# Properties predicted by machine learning (not calculations)

ScIn₂CrO₆ in R3, #146 was studied in ML-r2SCAN+U, where its predicted band gap equals 2.64 eV.
Within ML-r2SCAN with HSE06 band edges, a sulfur atom occupying an arsenic lattice site in FeAs₂ (iron diarsenide) in P2₁/c, #14 (defect formation energy minimized over growth conditions) (remark: further charges may be stable) is found to have a formation energy with Fermi level in mid gap of 0.31 eV.
Within ML-r2SCANh, RbCdPO4 in P21/m (remark: without LO-TO splitting) is found to have a top optical phonon of 1113 cm-1.
Mn3Si4Ir in I4/mmm was studied in ML-r2SCAN (remark: without LO-TO splitting), where its top optical phonon equals 430 cm-1.
The (011̄4) facet of La₅Au₂Ag₃Sb₂ in P3̄m1, #164 was studied in ML-RPBE, where its adsorption energy of O by RPBE equals -2.30 eV.
an In₀.₄₃₇₅Al₀.₅₆₂₅As₀.₅P₀.₅/In₀.₁₂₅Al₀.₃₁₂₅Ga₀.₅₆₂₅As heterostructure on a (001) GaAs substrate was studied in ML-HSE06+SOC (remark: this method failed a lab check), where its hole barrier from the first layer into the second equals -0.35 eV.
Within ML-HSE06, a chlorine atom occupying a sulfur lattice site in Y₄Sc₂Sn₂GeS₁₅ in P1, #1 (remark: further charges may be stable) is found to have a transition level above valence band (0/-1) of 1.97 eV.
Within ML-RPBE, the (100) facet of CdIn₄O₇ in C2/c, #15 is found to have an adsorption energy of H by RPBE of -0.63 eV.
Within ML-r2SCAN, the Hf impurity in Ni at T = 850 K is found to have a free energy of segregation to grain boundaries of -0.88 eV.
Within ML-G0W0 with spin-orbit coupling, Sc₇AlZn₆N₁₂ in P4mm, #99 is found to have a predicted band gap of 1.53 eV.
The (0001) surface of GaO in R3m was studied in ML-r2SCAN+D4, where its surface energy equals 0.19 J/m2.
A samarium atom occupying a barium lattice site in Ba₂TeSe in Cm, #8 was studied in ML-HSE06 (remark: further charges may be stable; 4f levels left out), where its transition level above valence band (+1/0) equals 2.40 eV.
The (101) surface of Ca3V2O8 in C2/c was studied in an ML model of the study of adsorption in HSE06+D4 (starting from r2SCAN's structures), where its adsorption energy of F by HSE06+D4 equals 0.94 eV.
Within ML-r2SCAN, the a-SiO₂/a-HfO₂ interface with Lu–Be oxide interlayer (cation ratio 50:50) (remark: a learned potential made the glass; this method failed a lab check; the HfO2 is largely crystalline) is found to have a threshold shift of -0.139 V.
Within ML-DD-r2SCANH with spin-orbit coupling, BaSr2Ca3H12 in P21 is found to have a predicted band gap of 4.55 eV.
Within ML-r2SCAN, the (110) facet of Ti₂Mn₄Ga₃C₃ in C2/c, #15 is found to have a work function of 4.11 eV.